Estimated by a model fitted to DFT

Formula; Functional; Remark; Result
tetragonal CuGaTe2(110) with a tetragonal Mo5Si3(110) overlayer; surrogate r2SCAN+rVV10; this method failed a lab check: work of separation; work of separation (WoS) 2.31 J/m^2
Pm-3m NbIr3(100) on Cmcm BaPd(111); surrogate r2SCAN+rVV10; -; work of separation (WoS) 2.72 J/m^2
hexagonal YCu5(0001) with a D019 Ti3Al(0001) overlayer; surrogate r2SCAN+rVV10; -; work of separation (WoS) 4.02 J/m^2
rhombohedral ZnGeO3(0001) with a rhombohedral MgTiO3(0001) overlayer; surrogate r2SCAN+rVV10; -; work of separation (WoS) 2.24 J/m^2
cubic antiperovskite Na3OCl(100) with a rhombohedral Y2C(0001) overlayer; surrogate r2SCAN+rVV10; this method failed a lab check: work of separation; work of separation (WoS) 1.58 J/m^2
CuZn(110) on C49-type TiSi2(111); surrogate r2SCAN+rVV10; this method has passed no lab check, and failed one on pairs that react; interfacial cleavage energy 2.31 J/m^2
orthorhombic Y3Ge4(001) with an orthorhombic PtGe(101) overlayer; surrogate r2SCAN+rVV10; -; work of separation (WoS) 2.31 J/m^2
hexagonal GaN(10-10) with an orthorhombic LaRh(010) overlayer; surrogate r2SCAN+rVV10; this method failed a lab check: work of separation; work of separation (WoS) 1.94 J/m^2
rhombohedral InF3(01-12) with a cubic LaNi2(111) overlayer; surrogate r2SCAN+rVV10; this method failed a lab check: work of separation; work of separation (WoS) 2.9 J/m^2
cubic HfRu(110) with a hexagonal Nb3Se4(10-10) overlayer; surrogate r2SCAN+rVV10; -; work of separation (WoS) 1.98 J/m^2
I4/mmm Mn3Ga(001) on C2/m As2Te3(001); surrogate r2SCAN+rVV10; this method failed a lab check: work of separation; work of separation (WoS) 2.36 J/m^2
P-6m2 TaN(10-10) on I-4 Ni3P(100); surrogate r2SCAN+rVV10; -; work of separation (WoS) 2.08 J/m^2
cubic BP(111)A with a β-DyH2(111) overlayer; surrogate r2SCAN+rVV10; this method failed a lab check: work of separation; work of separation (WoS) 2.37 J/m^2
orthorhombic Ba2ZnBi2(010) with an orthorhombic Ni2Si(001) overlayer; surrogate r2SCAN+rVV10; this method failed a lab check: work of separation; work of separation (WoS) 1.32 J/m^2
V(110) on CoSi(110) (FeSi structure); surrogate r2SCAN+rVV10; this method has passed no lab check, and failed one on pairs that react; interfacial cleavage energy 4.43 J/m^2
inverse perovskite Ti3AlN(100) with a tetragonal Mo2N(100) overlayer; surrogate r2SCAN+rVV10; -; work of separation (WoS) 4.73 J/m^2
Fm-3m Au(111) on P4/nmm PrOI(001); surrogate r2SCAN+rVV10; this method failed a lab check: work of separation; work of separation (WoS) 0.37 J/m^2
orthorhombic AuSn4(010) with a cubic LaTe(100) overlayer; surrogate r2SCAN+rVV10; -; work of separation (WoS) 1.3 J/m^2
P63/mmc Zr(0001) on Fd-3m NdMg2(110); surrogate r2SCAN+rVV10; -; work of separation (WoS) 2.4 J/m^2
Pb(001) on YAlO3(100); surrogate r2SCAN+rVV10; this method failed a lab check: a work of adhesion's change between two substrates; interfacial cleavage energy 0.56 J/m^2
Na(110) on ZrSi2(001); surrogate r2SCAN+rVV10; this method has passed no lab check, and failed one on pairs that react; interfacial cleavage energy 1.05 J/m^2
half-Heusler TmNiSb(110) with a face-centered cubic Pb(100) overlayer; surrogate r2SCAN+rVV10; this method failed a lab check: work of separation; work of separation (WoS) 1.38 J/m^2
cubic InSb(111)A with a trigonal Mg3Sb2(0001) overlayer; surrogate r2SCAN+rVV10; -; work of separation (WoS) 0.89 J/m^2
cubic SrMg(110) with a tetragonal Ta2Se(001) overlayer; surrogate r2SCAN+rVV10; -; work of separation (WoS) 1.02 J/m^2
orthorhombic MoP2(010) with a cubic ScAl3(100) overlayer; surrogate r2SCAN+rVV10; -; work of separation (WoS) 1.88 J/m^2
R-3m Sr3P2O8(01-12) on F-43m BN(110); surrogate r2SCAN+rVV10; -; work of separation (WoS) 1.09 J/m^2
hexagonal VB2(10-11) with a hexagonal LaGa2(0001) overlayer; surrogate r2SCAN+rVV10; -; work of separation (WoS) 2.53 J/m^2
orthorhombic Pb2OClF(010) with a cubic ZnGa2O4(100) overlayer; surrogate r2SCAN+rVV10; -; work of separation (WoS) 0.97 J/m^2
D03 LaMg3(110) with a rhombohedral perovskite LaCuO3(10-14) overlayer; surrogate r2SCAN+rVV10; -; work of separation (WoS) 7.14 J/m^2
cubic ScPt3(110) with a trigonal Zr5Te6(10-11) overlayer; surrogate r2SCAN+rVV10; -; work of separation (WoS) 2.52 J/m^2
cubic HfC(100) with a tetragonal CuAl2(101) overlayer; surrogate r2SCAN+rVV10; -; work of separation (WoS) 2.44 J/m^2
P213 RhSi(100) on I4/mmm Ca4As2O(001); surrogate r2SCAN+rVV10; this method failed a lab check: work of separation; work of separation (WoS) 1.9 J/m^2